Neural-network predictions for known or invented materials (not calculations).

According to ML-DFT (r2SCAN), Sc2TiO5 (space group Cmcm) has an ε<sub>∞</sub> of 4.44.

At the ML-DFT (r2SCAN) level, the (10-10) Nd<sub>6</sub>Mg<sub>3</sub>GeSe<sub>14</sub> surface (space group No. 143) (remark: 4f levels left out) shows an IP of 5.33 eV.

At the ML-r2SCAN+rVV10 with HSE06 band edges level, CoAl(110) deposited on Mg-terminated KMgF<sub>3</sub>(001) shows an electron barrier height of 4.51 eV.

According to ML-DFT (r2SCAN), the Ti<sub>3</sub>Ir/AlGaN<sub>2</sub>(0001) metal-semiconductor junction has an interfacial energy of -1.01 J/m^2.

At the ML model of a dielectric-dependent hybrid + spin-orbit coupling level, the KTaO<sub>3</sub>/YLuO<sub>3</sub> heterojunction (substrate: GdScO<sub>3</sub>(001)) (remark: this method failed a lab check) shows a conduction band lineup (second layer measured from the first layer) of 3.14 eV.

According to ML-r2SCAN+U on a learned potential's paths, Hf vacancy hopping in MnHfSb<sub>2</sub>O<sub>8</sub> (space group No. 65) (ion charge: 2, path: the easiest) has a migration barrier of 3.45 eV.

According to an ML model of a learned potential, amorphous Mg38Si36Al26 oxide has a density of 2.66 g cm⁻³.

According to ML-DFT (r2SCAN), melt-quenched amorphous zinc tin gallium tungsten oxide (Zn<sub>0.59</sub>Sn<sub>0.15</sub>Ga<sub>0.14</sub>W<sub>0.12</sub>O<sub>1.46</sub>) (remark: a learned potential made the glass) has a dielectric constant κ (static) of 14.1.

According to ML-DFT (LDA), CaCoGe (calcium cobalt germanide) (space group No. 62) has a modulus of rigidity (G) of 50 GPa.

At the ML-r2SCAN+rVV10 level, C<sub>11</sub>H<sub>11</sub>N<sub>5</sub>O<sub>7</sub> (space group No. 2) shows a bulk modulus B of 17.1 GPa.

According to ML-r2SCAN+rVV10 with HSE06 band edges, Co(0001) deposited on HfGeO<sub>4</sub>(112) has an electron barrier height of 2.81 eV.

According to ML-DFT (r2SCAN), the (1 0 0) intermetallic TiGa<sub>2</sub>Sn<sub>2</sub> surface (space group No. 123) has an E<sub>vac</sub> − E<sub>F</sub> of 4.24 eV.

According to ML-DFT (r2SCAN), the (110) surface of RbVO3 (space group P21/c) has a surface energy of 0.25 J/m^2.

According to ML-DFT (r2SCAN), the (0 0 1) surface of Cu<sub>3</sub>Te (copper telluride) (space group No. 59) has a surface energy of 0.07 J/m^2.

According to ML-DFT (r2SCAN), MnC4Cl6 (space group P4_2/mnm) (remark: without LO-TO splitting) has a maximum zone-center phonon frequency (no LO-TO splitting) of 1478 cm^-1.

At the ML-r2SCAN+U level, Zn<sub>3</sub>Rh<sub>3</sub>O<sub>8</sub> (zinc rhodium oxide) (space group No. 166) shows a predicted E<sub>gap</sub> of 0.00 eV.

According to ML-DFT (r2SCAN), the (110) surface of Mg3TiNi2 (space group Fd-3m) has an E<sub>ads</sub>(H) from r2SCAN of -0.87 eV.

At the ML-r2SCAN+rVV10 level, La(111) deposited on Ti-terminated PbTiO<sub>3</sub>(100) (remark: this method failed a lab check) shows a work of separation of 2.48 J/m^2.

At the ML-DFT (r2SCAN) level, PoF<sub>4</sub> (space group No. 141) shows a bulk modulus B of 75 GPa.

At the ML-DFT (r2SCAN) level, RbLiCdS<sub>2</sub> (rubidium lithium cadmium sulfide) (space group No. 21) shows an electronic contribution to the dielectric constant from r2SCAN of 4.14.

At the ML-hybrid DFT (HSE06) level, melt-quenched amorphous S-As-Se-Sb (38 at.% As, 20 at.% Se and 3 at.% Sb, balance S) (remark: a learned potential made the glass) shows a predicted bandgap without tail states of 2.39 eV.

According to ML-r2SCAN+rVV10, Co(0001) deposited on Ti-terminated Ti<sub>2</sub>AlN(0001) (remark: this method failed a lab check) has a work of separation of 5.30 J/m^2.

According to ML-hybrid DFT (HSE06), Li<sub>2</sub>Ba<sub>2</sub>ThS<sub>5</sub> (lithium barium thorium sulfide) (space group No. 12) has an ε<sub>∞</sub> of 4.71.

According to ML-DFT (PBEsol), HfTa<sub>12</sub>N<sub>9</sub> (hafnium tantalum nitride) (space group No. 151) has a ρ(300 K) of 37.4 uOhm cm.

At the ML-r2SCAN+rVV10 level, Cu(111) deposited on Al-terminated Ti<sub>3</sub>AlC<sub>2</sub>(0001) (remark: this method failed a lab check) shows a work of separation of 3.32 J/m^2.

According to ML-DFT (r2SCAN), the (10-11) surface of CaTiO3 (space group R-3c) has a surface energy of 1.28 J/m^2.

According to ML-r2SCAN+rVV10, the (1 1 -2) SiTeS surface (space group No. 12) (from the bulk band edges) has an IP of 5.57 eV.

At the ML-r2SCAN+rVV10 level, Pt(111) deposited on NbO(110) (remark: this method failed a lab check) shows a work of separation of 4.04 J/m^2.

According to ML-DD-RSH-CAM, Li on Zn's site in MgZnSeS (space group R3m) (remark: further charges may be stable) has an acceptor ionization energy (0/−) of 0.65 eV.

At the ML-r2SCAN+U+rVV10 level, Ca<sub>3</sub>Fe<sub>2</sub>O<sub>4</sub>Br<sub>2</sub> (space group No. 139) shows a predicted E<sub>gap</sub> of 2.40 eV.

According to ML-r2SCAN+rVV10, I4<sub>1</sub>/amd YSi<sub>2</sub>(001) on a P6<sub>3</sub>/mmc MoSe<sub>2</sub>(0001) substrate (remark: this method failed a lab check) has a work of separation of 0.39 J/m^2.

At the ML-r2SCAN+rVV10 level, amorphous Ir25W5Ge7Se63 (remark: a learned potential made the glass) shows a Young's modulus of elasticity of 43.5 GPa.